# Approximate values from a learned model

- junction between AlxGa1−xP (x = 0.125) and aluminum arsenide, (001) orientation, at the in-plane lattice constant of GaAs: ML-HSE06 + SOC (remark: this method failed a lab check) VBO (Al0.125Ga0.875P relative to AlAs) 0.2 eV
- Ge/ZnTe on GaSb(001): ML-HSE06 + SOC (remark: this method failed a lab check) VBO (Ge relative to ZnTe) 0.9 eV
- In0.4375Ga0.5625As/In0.8125Al0.1875As on In0.625Ga0.375As(001): ML-HSE06 + SOC (remark: this method failed a lab check) VBO (In0.4375Ga0.5625As relative to In0.8125Al0.1875As) 0.1 eV
- junction between cadmium selenide and HgxMg1−xTe (x = 0.3125), (001) orientation, at the in-plane lattice constant of Hg0.625Zn0.375Te: ML-HSE06 + SOC (remark: this method failed a lab check) VBO (CdSe relative to Hg0.3125Mg0.6875Te) -0.4 eV
- junction between InxAl1−xSb (x = 0.1875) and Zn0.6875Cd0.3125S0.125Se0.625Te0.25, (001) orientation, at the in-plane lattice constant of InAs: ML-HSE06 + SOC (remark: this method failed a lab check) VBO (In0.1875Al0.8125Sb relative to Zn0.6875Cd0.3125S0.125Se0.625Te0.25) 0.9 eV
- junction between In0.125Ga0.875As0.125P0.875 and InxAl1−xAs (x = 0.8125), (001) orientation, at the in-plane lattice constant of InP: ML-HSE06 + SOC (remark: this method failed a lab check) VBO (In0.125Ga0.875As0.125P0.875 relative to In0.8125Al0.1875As) 0.0 eV
- In0.125Ga0.875As0.0625P0.9375/Al0.0625Ga0.9375P on AlAs0.4375P0.5625(001): ML-HSE06 + SOC (remark: this method failed a lab check) VBO (In0.125Ga0.875As0.0625P0.9375 relative to Al0.0625Ga0.9375P) 0.0 eV
- junction between In0.5Ga0.5As0.5625P0.4375 and InxAl1−xAs (x = 0.4375), (001) orientation, at the in-plane lattice constant of In0.875Al0.125As: ML-HSE06 + SOC (remark: this method failed a lab check) VBO (In0.5Ga0.5As0.5625P0.4375 relative to In0.4375Al0.5625As) 0.2 eV
- junction between InxAl1−xN (x = 0.375) and In0.1875Al0.125Ga0.6875N, (0001) orientation, at the in-plane lattice constant of Al0.5Ga0.5N: ML-HSE06 + SOC (remark: this method failed a lab check) VBO (In0.375Al0.625N relative to In0.1875Al0.125Ga0.6875N) 0.0 eV
- junction between InxGa1−xAs (x = 0.375) and In0.625Al0.125Ga0.25As, (001) orientation, at the in-plane lattice constant of InP: ML-HSE06 + SOC (remark: this method failed a lab check) VBO (In0.375Ga0.625As relative to In0.625Al0.125Ga0.25As) 0.1 eV
- junction between In0.125Ga0.875As0.6875Sb0.3125 and AlxGa1−xAs (x = 0.125), (001) orientation, at the in-plane lattice constant of GaAs0.5P0.5: ML-HSE06 + SOC (remark: this method failed a lab check) VBO (In0.125Ga0.875As0.6875Sb0.3125 relative to Al0.125Ga0.875As) 0.6 eV
- junction between In0.0625Ga0.9375As0.5625Sb0.4375 and In0.375Al0.25Ga0.375As, (001) orientation, at the in-plane lattice constant of InP: ML-HSE06 + SOC (remark: this method failed a lab check) VBO (In0.0625Ga0.9375As0.5625Sb0.4375 relative to In0.375Al0.25Ga0.375As) 0.5 eV
- junction between ZnxCd1−xSe (x = 0.3125) and GaAs1−xSbx (x = 0.75), (001) orientation, at the in-plane lattice constant of GaSb: ML-HSE06 + SOC (remark: this method failed a lab check) VBO (Zn0.3125Cd0.6875Se relative to GaAs0.25Sb0.75) -1.3 eV
- junction between InxGa1−xAs (x = 0.5) and In0.5Al0.5As0.8125P0.1875, (001) orientation, at the in-plane lattice constant of InAs: ML-HSE06 + SOC (remark: this method failed a lab check) VBO (In0.5Ga0.5As relative to In0.5Al0.5As0.8125P0.1875) 0.3 eV
- junction between In0.5Ga0.5As0.9375P0.0625 and Hg0.6875Cd0.3125S0.8125Te0.1875, (001) orientation, at the in-plane lattice constant of InP: ML-HSE06 + SOC (remark: this method failed a lab check) VBO (In0.5Ga0.5As0.9375P0.0625 relative to Hg0.6875Cd0.3125S0.8125Te0.1875) 0.3 eV
- junction between GaAs1−xSbx (x = 0.9375) and InP1−xSbx (x = 0.3125), (110) orientation, at the in-plane lattice constant of GaSb: ML-HSE06 + SOC (remark: this method failed a lab check) VBO (GaAs0.0625Sb0.9375 relative to InP0.6875Sb0.3125) 0.5 eV
- GaAs0.375Sb0.625/In0.75Ga0.25As on InAs(001): ML-HSE06 + SOC (remark: this method failed a lab check) VBO (GaAs0.375Sb0.625 relative to In0.75Ga0.25As) 0.4 eV
- junction between germanium and Si1−xGex (x = 0.71875), (001) orientation, at the in-plane lattice constant of Si0.34375Ge0.65625: ML-HSE06 + SOC (remark: this method failed a lab check) VBO (Ge relative to Si0.28125Ge0.71875) 0.3 eV
- In0.25Ga0.75As0.6875P0.3125/InP on GaAs(110): ML-HSE06 + SOC (remark: this method failed a lab check) VBO (In0.25Ga0.75As0.6875P0.3125 relative to InP) 0.2 eV
- junction between InxGa1−xAs (x = 0.125) and germanium, (001) orientation, at the in-plane lattice constant of GaAs: ML-HSE06 + SOC (remark: this method failed a lab check) VBO (In0.125Ga0.875As relative to Ge) -0.5 eV
- MgSe0.0625Te0.9375/Cd0.3125Mg0.6875Te on MgS0.1875Te0.8125(001): ML-HSE06 + SOC (remark: this method failed a lab check) VBO (MgSe0.0625Te0.9375 relative to Cd0.3125Mg0.6875Te) -0.3 eV
- AlP/Cd0.375Mg0.625Te on InAs(001): ML-HSE06 + SOC (remark: this method failed a lab check) VBO (AlP relative to Cd0.375Mg0.625Te) -0.1 eV
- junction between Ge1−xSnx (x = 0.125) and GaAs1−xPx (x = 0.375), (001) orientation, at the in-plane lattice constant of Si0.59Ge0.41: ML-HSE06 + SOC (remark: this method failed a lab check) VBO (Ge0.875Sn0.125 relative to GaAs0.625P0.375) 1.1 eV
- junction between AlxGa1−xN (x = 0.75) and InxGa1−xN (x = 0.1875), (0001) orientation, at the in-plane lattice constant of ZnO: ML-HSE06 + SOC (remark: this method failed a lab check) VBO (Al0.75Ga0.25N relative to In0.1875Ga0.8125N) -0.5 eV
- junction between GaAs1−xSbx (x = 0.5625) and Zn0.625Cd0.3125Mg0.0625Se, (001) orientation, at the in-plane lattice constant of Zn0.625Cd0.375Se: ML-HSE06 + SOC (remark: this method failed a lab check) VBO (GaAs0.4375Sb0.5625 relative to Zn0.625Cd0.3125Mg0.0625Se) 1.4 eV
- junction between InxGa1−xAs (x = 0.125) and In0.125Ga0.875As0.4375Sb0.5625, (001) orientation, at the in-plane lattice constant of ZnSe: ML-HSE06 + SOC (remark: this method failed a lab check) VBO (In0.125Ga0.875As relative to In0.125Ga0.875As0.4375Sb0.5625) -0.7 eV
- junction between InxAl1−xAs (x = 0.8125) and HgxZn1−xSe (x = 0.25), (110) orientation, at the in-plane lattice constant of Ge: ML-HSE06 + SOC (remark: this method failed a lab check) VBO (In0.8125Al0.1875As relative to Hg0.25Zn0.75Se) 0.8 eV
- In0.375Ga0.625As0.3125P0.6875/Al0.9375Ga0.0625As on GaAs(001): ML-HSE06 + SOC (remark: this method failed a lab check) VBO (In0.375Ga0.625As0.3125P0.6875 relative to Al0.9375Ga0.0625As) 0.3 eV
- junction between CdSe1−xTex (x = 0.875) and CdSe1−xTex (x = 0.8125), (001) orientation, at the in-plane lattice constant of CdTe: ML-HSE06 + SOC (remark: this method failed a lab check) VBO (CdSe0.125Te0.875 relative to CdSe0.1875Te0.8125) 0.0 eV
- junction between InxAl1−xSb (x = 0.8125) and InxGa1−xSb (x = 0.875), (001) orientation, at the in-plane lattice constant of In0.8125Ga0.1875Sb: ML-HSE06 + SOC (remark: this method failed a lab check) VBO (In0.8125Al0.1875Sb relative to In0.875Ga0.125Sb) -0.1 eV
- junction between Zn0.8125Cd0.1875S0.4375Se0.5625 and germanium, (001) orientation, at the in-plane lattice constant of InAs: ML-HSE06 + SOC (remark: this method failed a lab check) VBO (Zn0.8125Cd0.1875S0.4375Se0.5625 relative to Ge) -1.5 eV
- junction between In0.4375Al0.0625Ga0.5As and In0.9375Ga0.0625As0.3125P0.6875, (001) orientation, at the in-plane lattice constant of InP: ML-HSE06 + SOC (remark: this method failed a lab check) VBO (In0.4375Al0.0625Ga0.5As relative to In0.9375Ga0.0625As0.3125P0.6875) 0.2 eV